In0.9375Al0.0625As/GaSb on GaSb(110) / ML-HSE06 + SOC (remark: this method failed a lab check) / hole barrier from the first layer into the second -0.62 eV
CaMoO4 (calcium molybdate) (I-4) / ML-r2SCAN+rVV10, quasi-harmonic to first order / mean linear thermal expansion at 300 K by r2SCAN 13.1 10⁻⁶/K
Hg3VSe2F6 (C2/m) / ML-HSE06 / estimated band gap 2.95 eV
Ca2Ti3O8 (C2/m), (31-1) surface / ML-r²SCAN / surface energy 0.81 J/m2
Ba3Al2F12 (Pnnm), O on the F site / ML-r2SCAN with HSE06 band edges (remark: further charges may be stable) / transition level above valence band (+1/0) 1.38 eV
CuZn3InS5 (P1), Mg on the In site, in the growth that favours it most / ML-r2SCAN with HSE06 band edges (remark: further charges may be stable) / formation energy with Fermi level in mid gap 0.05 eV
HfC (Fm-3m), (110) surface / ML-RPBE / adsorption energy of C by RPBE 1.57 eV
hexagonal BN(0001) on LaGaO3(100) / ML-r2SCAN+rVV10 with HSE06 band edges / valence offset (film less substrate) 1.03 eV
FeB (iron monoboride) (Pnma), B diffusion via vacancies, path: the easiest / ML-r2SCAN on a learned potential's paths / migration barrier 0.74 eV
Cs3NaGa2Te4S (P21) / ML-r2SCAN and r2SCAN+rVV10 / static dielectric constant 8.0
Th2MnIr2 (Immm), (121) surface / ML-r²SCAN / surface energy 1.37 J/m2
glassy In9La4As13Se74 / ML-r2SCAN+rVV10 (remark: a learned potential made the glass) / density 4.74 g/cm³
YAgSrSe3 (Cmcm) / ML-r²SCAN / electron effective mass 0.73 m_e
Mg9Al2Sb (P4/mmm) / ML-r²SCAN / plasma frequency 6.38 eV
amorphous SiO2/HfO2 with an oxide layer of 50% Gd and 50% Sm / ML-r²SCAN (remark: a learned potential made the glass; this method failed a lab check; the HfO2 is largely crystalline) / threshold shift -0.475 V
SnTe(100) on Ge(111) / ML-r2SCAN+rVV10 with HSE06 band edges / valence offset (film less substrate) 0.09 eV
Hg3Zn4Se7 (P63) / ML-r²SCAN / estimated band gap 0.63 eV
Cu2Ge6Ru3W3 (P1), (110) surface / ML-r²SCAN / surface energy 1.50 J/m2
Sc9Pb3N7 (C2/m) / ML-r2SCAN+rVV10 / shear modulus 69 GPa
BeS (F-43m), Li on Be's site / ML-r2SCAN with HSE06 band edges (remark: further charges may be stable) / transition level above valence band (0/-1) 0.79 eV
glassy Zr0.89Al0.11O0.633N0.874 / ML-r2SCAN+rVV10 (remark: a learned potential made the glass) / formation energy -2.42 eV/atom
BaYTe2F (P4/mmm) / ML-HSE06 / estimated band gap 1.37 eV
GaAs channel with an amorphous Zn0.6Y0.4O0.73N0.31 dielectric / ML-r2SCAN with hybrid band edges (remark: a learned potential made the glass; this method failed a lab check) / electron barrier 0.29 eV
MgSe2(110) on Ho2O3(110) / ML-r2SCAN+rVV10 with HSE06 band edges (remark: 4f levels left out) / valence offset (film less substrate) 1.91 eV
BaPd2Al2 (P4/nmm), (100) surface / ML-r²SCAN / work function 3.36 eV
F-43m BP(110) on P42/nmc ZrO2(001) / ML-r2SCAN+rVV10 (remark: this method failed a lab check) / work of separation 1.53 J/m²
glassy (La2O3)0.61(B2O3)0.22(K2O)0.17 / ML-r2SCAN+rVV10 (remark: a learned potential made the glass) / density 5.27 g/cm³
MgHgZn2S4 (I-42m), Mg on the Zn site, in the growth that favours it most / ML-r2SCAN+rVV10 with HSE06 band edges (remark: further charges may be stable) / formation energy with Fermi level in mid gap -0.01 eV
Li4SiGe2O8 (P-1) / ML-r²SCAN / formation energy -2.32 eV/atom
ordered Sn0.1Ge0.5Si0.4 (P1) / ML-HSE06 / estimated band gap 1.01 eV
CaRhSi4 (C2/m), neutral Si vacancy, Si-rich / ML-r²SCAN / formation energy 1.02 eV
glassy In6Ge18Te41Se35 / ML-r2SCAN with HSE06's shift (remark: a learned potential made the glass; this method failed a lab check) / estimated Tauc gap 0.90 eV